# Predictions of a model fitted to DFT for materials that may not exist (not simulated directly)

crystal & symmetry & method & onset of direct absorption at 1 per μm [eV] \\
\hline
BaClF & P4/nmm & ML-r2SCAN shifted to the HSE06 gap & 7.5 \\
F14O10Ti4Xe3 & P-1 & ML-r2SCAN+rVV10 shifted to the HSE06 gap & 4.4 \\
Cu2FeSc4AlO10 & P-6m2 & ML-r2SCAN+U shifted to the HSE06 gap & 2.4 \\
Br2MnNpO3Si & Cc & ML-r2SCAN+U shifted to the HSE06 gap & 3.4 \\
As2CsO5S8Sb3Si & P-3 & ML-r2SCAN shifted to the HSE06 gap & 3.3 \\
CaSb2O6 & P-31m & ML-r2SCAN shifted to the HSE06 gap & 5.2 \\
H6I2S10 & Cc & ML-r2SCAN+rVV10 shifted to the HSE06 gap & 3.1 \\
AsSe2 & C2 & ML-r2SCAN+rVV10 shifted to the HSE06 gap & 1.9 \\
Bi3F3OS2 & Pnma & ML-r2SCAN+rVV10 shifted to the HSE06 gap & 3.1 \\
Cs3KTl8Cl4F8 & P21/m & ML-r2SCAN+rVV10 shifted to the HSE06 gap & 3.9 \\
Co2LaNb2O12Sr3 & Pm & ML-r2SCAN+U shifted to the HSE06 gap & 2.1 \\
AgCdCl5Rb2 & Cmc2_1 & ML-r2SCAN shifted to the HSE06 gap + SOC & 4.0 \\
Ga2GeS7Se2 & P-4m2 & ML-r2SCAN+rVV10 shifted to the HSE06 gap & 2.8 \\
AsCdKO4 & P2_1/m & ML-r2SCAN shifted to the HSE06 gap & 4.9 \\
B4Li2S7 & P-1 & ML-r2SCAN shifted to the HSE06 gap & 3.9 \\
F12K4MgSr2Zn & P1 & ML-r2SCAN+rVV10 shifted to the HSE06 gap & 8.3 \\
As & C2/m & ML-r2SCAN+rVV10 shifted to the HSE06 gap & 1.5 \\
B2Be2MoO11Y3 & P-1 & ML-r2SCAN shifted to the HSE06 gap & 3.7 \\
NaK2MoF6 & Fm-3m & ML-r2SCAN+U shifted to the HSE06 gap & 6.7 \\
Ca2OPo & Fm-3m & ML-r2SCAN shifted to the HSE06 gap + SOC & 1.8 \\
CdCuF4 & P-1 & ML-r2SCAN+U shifted to the HSE06 gap & 5.1 \\
As2Ba2Ca2Cl5Gd & P-1 & ML-r2SCAN+rVV10 shifted to the HSE06 gap & 2.1 \\
NaP2Pa & R-3m & ML-r2SCAN+rVV10 shifted to the HSE06 gap & 2.1 \\
NiO8W2Y & P2/c & ML-r2SCAN shifted to the HSE06 gap & 1.5 \\
CaGeOSe2 & P2_12_12_1 & ML-r2SCAN shifted to the HSE06 gap & 3.4 \\
LaCu3Ga4O12 & Im-3 & ML-r2SCAN+U shifted to the HSE06 gap & 2.8 \\
Ag2Al18Br2ILiSb18 & P-1 & ML-r2SCAN+rVV10 shifted to the HSE06 gap & 1.8 \\
Zn2NbIrO6 & R3 & ML-r2SCAN+U shifted to the HSE06 gap & 2.7 \\
YTl2InI4 & P63/mmc & ML-r2SCAN+rVV10 shifted to the HSE06 gap & 2.5 \\
BiGd12O28Ta3 & C2/m & ML-r2SCAN shifted to the HSE06 gap & 3.7 \\
Rb4S4Si & P4_2/nmc & ML-r2SCAN+rVV10 shifted to the HSE06 gap & 4.3 \\
FrIn(SO4)2 & P-3 & ML-r2SCAN shifted to the HSE06 gap & 6.8 \\